Estimates for ideal, clean interfaces

Q: What does surrogate r2SCAN+rVV10 give for an orthorhombic Pd7Se4(010)/tetragonal HfO2(100) stack (remark: this method failed a lab check: work of separation)?
A: The W_sep is 1.34 J/m2.

Q: What does surrogate r2SCAN+rVV10 give for a cubic LaPb3(111)/hexagonal Co(0001) stack?
A: The W_sep is 2.5 J/m2.